Estimated by a model fitted to DFT

silicon, gold–palladium defect pair (Au_Si–Pd_Si)
functional: ML-HSE
binding energy (positive if they attract) (between neutral defects): 1.51 eV